Values estimated by a neural network for possibly hypothetical materials (not calculations).

We ran ML-r2SCAN+rVV10 with HSE06 band edges on ScAs(100) on Ba2OTe(001) (remark: this method failed a lab check) and found that its φ_Bn is 1.27 eV.